## tetragonal pentaerythritol (C₅H₁₂O₄)
ML-HSE06 with spin-orbit coupling where it matters, over all directions results
mean electron effective mass: 1.62 m_e

## Rb4Ta3NbBr24 (space group P212121)
ML-r²SCAN+rVV10 results
mean electron effective mass: 5.2 m_e

## SrPtO₃ (space group Pnma)
ML-r2SCAN results
mean electron effective mass: 2.14 m_e

## TlH₅As₂O₈ (space group C2/c)
ML-r2SCAN results
mean electron effective mass: 0.97 m_e

## K6TaNb5O18 (space group Pm)
ML-r2SCAN results
mean electron effective mass: 0.68 m_e

## Cu₂NbO₄F (space group P2₁/c)
ML-r²SCAN+U+rVV10 results
mean electron effective mass: 7.2 m_e

## Ca₃Fe₂O₅I₂ (space group I4/mmm)
ML-r²SCAN+U+rVV10 results
mean electron effective mass: 29 m_e

## C₂₀H₁₆Cu₂N₄O₂₁V₈ (space group P-1)
ML-r²SCAN+rVV10 results
mean electron effective mass: 15.3 m_e

## BeGeN₂ (space group P4₁2₁2)
ML-r²SCAN, without spin-orbit coupling, over all directions results
mean electron effective mass: 0.36 m_e

## PbTcAt₆ (space group P-1)
ML-r²SCAN+U results
mean electron effective mass: 1.98 m_e

## Ag₂Si₂US₆ (space group C2/m)
ML-r²SCAN+rVV10 results
mean electron effective mass: 10.2 m_e

## ErSeF (space group Pnma)
ML-r2SCAN results
mean electron effective mass: 1.04 m_e

## C5H16ClN2O4PPd (space group P-1)
ML-r²SCAN+rVV10 results
mean electron effective mass: 11.3 m_e

## Nb₂Rh₂InSb (space group I-42d)
ML-r2SCAN results
mean electron effective mass: 0.33 m_e

## EuCoV₄O₁₂ (space group P1)
ML-r²SCAN+U results
mean electron effective mass: 9.5 m_e

## AlHSe (space group Cm)
ML-r²SCAN+rVV10 results
mean electron effective mass: 0.48 m_e

## Cu₂VO₃(AsO₄) (space group Cm)
ML-r2SCAN results
mean electron effective mass: 7.5 m_e

## C₃₁H₄₁BrScBi₅O (space group P1)
ML-r²SCAN+rVV10 results
mean electron effective mass: 4.2 m_e

## BaNb(PO₄)₂ (space group C2/m)
ML-r2SCAN results
mean electron effective mass: 5.7 m_e

## Cs₃CaMn₂F₉ (space group P-3m1)
ML-r²SCAN+U results
mean electron effective mass: 0.48 m_e

## C₄H₁₄Br₄N₂Pd (space group P6₃/mmc)
ML-r²SCAN+rVV10 results
mean electron effective mass: 1.15 m_e

## TmGa₃Te₆ (space group Cm)
ML-r²SCAN+rVV10 results
mean electron effective mass: 0.39 m_e

## C₁₂H₁₈Cl₄O₂ (space group C2/c)
ML-r²SCAN+rVV10 results
mean electron effective mass: 5.1 m_e

## Si11H15S2NO2 (space group P21)
ML-r²SCAN+rVV10 results
mean electron effective mass: 2.58 m_e

## MoO₂(SeO₃) (space group P2₁/c)
ML-r2SCAN results
mean electron effective mass: 2.9 m_e

## C₄H₆N₂O₇MoBa (space group P-1)
ML-r²SCAN+rVV10 results
mean electron effective mass: 11.0 m_e

## SrHfTe₃ (space group C2/m)
ML-r²SCAN+rVV10 results
mean electron effective mass: 0.55 m_e

## K₅CeY₂TiS₉ (space group Cm)
ML-r²SCAN+rVV10 results
mean electron effective mass: 2.67 m_e

## NaNi2CoO4 (space group P2/m)
ML-r²SCAN+U results
mean electron effective mass: 1.32 m_e

## C₅H₆BiF₄N (space group Cc)
ML-r²SCAN+rVV10 results
mean electron effective mass: 3.6 m_e

## Tl₂GeBr₂F₂ (space group I4/mmm)
ML-r²SCAN+rVV10 results
mean electron effective mass: 0.35 m_e

## AcTl₃SnHgS₆ (space group I-42m)
ML-HSE06 with spin-orbit coupling where it matters, over all directions results
mean electron effective mass: 0.48 m_e